Machine-learning estimates, not calculations

crystal; theory; remark; result
Ta₅Ge₃(110) (I4/mcm)/HfSiS(001) (P4/nmm) junction; estimated r²SCAN+rVV10; -; work of separation per unit area 2.02 J m⁻²
ScNi₂(111) (Fd3̄m)/MoP(0001) (P6̄m2) junction; estimated r²SCAN+rVV10; -; work of separation per unit area 4.59 J m⁻²
ThNi₂(101̄0) (P6/mmm)/MnSb(101̄0) (P6₃/mmc) junction; estimated r²SCAN+rVV10; -; work of separation per unit area 3 J m⁻²
R-3m RbTmO2(0001) on Immm Sr2PdO3(001); estimated r²SCAN+rVV10; -; work of separation per unit area 0.31 J m⁻²
MgTiO₃(011̄2) (R3̄)/Na₂O(110) (Fm3̄m) junction; estimated r²SCAN+rVV10; -; work of separation per unit area 1.23 J m⁻²
Ti-ended Ti₃SiC₂(0001)–Pt(111) interface; estimated r²SCAN+rVV10; this method has passed no lab check, and failed one on pairs that react; interface separation energy 6.2 J m⁻²
LaAlO₃(101̄4)–Ni(111) interface; estimated r²SCAN+rVV10; this method failed a lab check: a work of adhesion's change between two substrates; interface separation energy 1.48 J m⁻²
PdF₄(100) (Fdd2)/ZrO₂(111) (Fm3̄m) junction; estimated r²SCAN+rVV10; -; work of separation per unit area 1.71 J m⁻²
MnAs(101̄1) (P6₃/mmc)/La(0001) (P6₃/mmc) junction; estimated r²SCAN+rVV10; -; work of separation per unit area 2.67 J m⁻²
Pr₂O₂S(011̄1) (P3̄m1)/RbErS₂(101̄1) (R3̄m) junction; estimated r²SCAN+rVV10; -; work of separation per unit area 0.93 J m⁻²
Pm-3m TiTc(110) on Im-3m Mo(111); estimated r²SCAN+rVV10; -; work of separation per unit area 4.58 J m⁻²
Pt(001) on Ta2Si(112) (CuAl2 structure); estimated r²SCAN+rVV10; this method has passed no lab check, and failed one on pairs that react; interface separation energy 5.11 J m⁻²
TaB₂(0001) (P6/mmm)/PtSe₂(0001) (P3̄m1) junction; estimated r²SCAN+rVV10; -; work of separation per unit area 2.56 J m⁻²
ScNi₂(110) (Fd3̄m)/PtAl(110) (P2₁3) junction; estimated r²SCAN+rVV10; -; work of separation per unit area 4.37 J m⁻²
PtSn₂(110) (Fm3̄m)/Ru(0001) (P6₃/mmc) junction; estimated r²SCAN+rVV10; -; work of separation per unit area 3.03 J m⁻²
FeRh(100) (Pm3̄m)/Sr₂TiO₄(001) (I4/mmm) junction; estimated r²SCAN+rVV10; this method failed a lab check: work of separation; work of separation per unit area 1.69 J m⁻²
B-ended MoB₂(0001)–Ag(001) interface; estimated r²SCAN+rVV10; this method has passed no lab check, and failed one on pairs that react; interface separation energy 2.25 J m⁻²
Y₂C₃(100) (I4̄3d)/MoC(101̄0) (P6̄m2) junction; estimated r²SCAN+rVV10; -; work of separation per unit area 3.01 J m⁻²
PtAl(111) (P2₁3)/Au(100) (Fm3̄m) junction; estimated r²SCAN+rVV10; -; work of separation per unit area 2.87 J m⁻²
TiAlN₂(001) (P4/mmm) [rock salt (100)]/Gd₂BiO₂(001) (I4/mmm) junction; estimated r²SCAN+rVV10; -; work of separation per unit area 1.99 J m⁻²
IrGe(011) (Pnma)/Ta₃S₂(010) (Aem2) junction; estimated r²SCAN+rVV10; -; work of separation per unit area 0.77 J m⁻²
PtSi(011) (Pnma)/NaH(100) (Fm3̄m) junction; estimated r²SCAN+rVV10; this method failed a lab check: work of separation; work of separation per unit area 1.09 J m⁻²
Sc₂O₂S(0001) (P6₃/mmc)/DyNiSb(110) (F4̄3m) junction; estimated r²SCAN+rVV10; -; work of separation per unit area 1.02 J m⁻²
AlB₂(101̄1) (P6/mmm)/MgRh₂O₄(110) (Fd3̄m) junction; estimated r²SCAN+rVV10; this method failed a lab check: work of separation; work of separation per unit area 4.1 J m⁻²
YAg(100) (Pm3̄m)/TiH₂(101) (I4/mmm) junction; estimated r²SCAN+rVV10; -; work of separation per unit area 2.05 J m⁻²
Fd-3m C(111) on P-3m1 Sm2O2S(0001); estimated r²SCAN+rVV10; -; work of separation per unit area 2.25 J m⁻²
NiSb₂(010) (Pnnm)/NiSi₂(110) (Fm3̄m) junction; estimated r²SCAN+rVV10; -; work of separation per unit area 1.48 J m⁻²
P-62m TaN(11-20) on C2/c CaGa4O7(100); estimated r²SCAN+rVV10; this method failed a lab check: work of separation; work of separation per unit area 1.72 J m⁻²
C2/c NdB3O6(10-1) on I-42m Cu2CdGeSe4(001); estimated r²SCAN+rVV10; -; work of separation per unit area 0.36 J m⁻²
NiSi₂(110) (Fm3̄m)/LiPd(101̄1) (P6̄m2) junction; estimated r²SCAN+rVV10; -; work of separation per unit area 2.53 J m⁻²
Mo₅Si₃(101) (I4/mcm)/W₅Si₃(101) (I4/mcm) junction; estimated r²SCAN+rVV10; -; work of separation per unit area 6.06 J m⁻²
Nb₃Si₂(110) (P4/mbm)/Nb₂GaC(0001) (P6₃/mmc) junction; estimated r²SCAN+rVV10; -; work of separation per unit area 4.59 J m⁻²